# Output of a DFT surrogate for real and hypothetical materials (not calculations)

Q: What does ML-r2SCAN+rVV10 give for Zr–Na–O glass (31.6 at.% Zr, 3.5 at.% Na and 64.9 at.% O) (remark: a learned potential made the glass)?
A: The Young's modulus of elasticity is 129 GPa.

Q: What does ML-r2SCAN+rVV10 give for Si–Ca–Al–O–N glass (21 at.% Si, 11.4 at.% Ca, 11.4 at.% Al, 28.1 at.% O and 28.1 at.% N) (remark: a learned potential made the glass)?
A: The Young's modulus of elasticity is 136 GPa.

Task: estimate the ML-r2SCAN+rVV10 result for amorphous Al50La29B12Si9 oxide (remark: a learned potential made the glass).
Answer: Young's modulus of elasticity 91 GPa

Q: What does ML-r2SCAN+rVV10 give for GeSbTeSe glass (atomic ratio Ge:Sb:Te:Se = 42:18:22:18) (remark: a learned potential made the glass)?
A: The Young's modulus of elasticity is 32 GPa.

Task: estimate the ML-r2SCAN+rVV10 result for amorphous Sn28W34Te38 (remark: a learned potential made the glass).
Answer: Young's modulus of elasticity 48 GPa

Task: estimate the ML-r2SCAN+rVV10 result for WSi glass (atomic ratio W:Si = 86:14, density 3.013 g/cm³) (remark: a learned potential made the glass).
Answer: Young's modulus of elasticity 377 GPa

Q: What does ML-r2SCAN meta-GGA give for HfSiB glass (atomic ratio Hf:Si:B = 15:73:12) (remark: a learned potential made the glass; the modulus is about 15% above a fully relaxed glass's)?
A: The Young's modulus of elasticity is 110 GPa.

Task: estimate the ML-r2SCAN+rVV10 result for Bi–Nb–O glass (19.5 at.% Bi, 14.7 at.% Nb and 65.9 at.% O) (remark: a learned potential made the glass).
Answer: Young's modulus of elasticity 56 GPa

Task: estimate the ML-r2SCAN+rVV10 result for GeTeSe glass (atomic ratio Ge:Te:Se = 11:75:14) (remark: a learned potential made the glass).
Answer: Young's modulus of elasticity 18 GPa

Task: estimate the ML-r2SCAN meta-GGA result for FeCoB glass (atomic ratio Fe:Co:B = 76:17:7) (remark: a learned potential made the glass; the modulus is about 15% above a fully relaxed glass's).
Answer: Young's modulus of elasticity 155 GPa

Q: What does ML-r2SCAN+rVV10 give for amorphous Si47B44Ti9 oxynitride with 34% N (remark: a learned potential made the glass)?
A: The Young's modulus of elasticity is 89 GPa.

Q: What does ML-r2SCAN+rVV10 give for BCN glass (atomic ratio B:C:N = 52:23:25, density 2.186 g/cm³) (remark: a learned potential made the glass)?
A: The Young's modulus of elasticity is 220 GPa.

Q: What does ML-r2SCAN+rVV10 give for In–Sn–Al–Ga–O glass (14.5 at.% In, 14.1 at.% Sn, 6.7 at.% Al, 1.9 at.% Ga and 62.8 at.% O) (remark: a learned potential made the glass)?
A: The Young's modulus of elasticity is 123 GPa.

Task: estimate the ML-r2SCAN+rVV10 result for NiSiSe glass (atomic ratio Ni:Si:Se = 37:15:48) (remark: a learned potential made the glass).
Answer: Young's modulus of elasticity 38 GPa

Task: estimate the ML-r2SCAN meta-GGA result for FeZrB glass (atomic ratio Fe:Zr:B = 58:24:18) (remark: a learned potential made the glass; the modulus is about 15% above a fully relaxed glass's).
Answer: Young's modulus of elasticity 131 GPa

Task: estimate the ML-r2SCAN+rVV10 result for Hf–Te–Al–O glass (28.7 at.% Hf, 2.7 at.% Te, 2.4 at.% Al and 66.3 at.% O) (remark: a learned potential made the glass).
Answer: Young's modulus of elasticity 139 GPa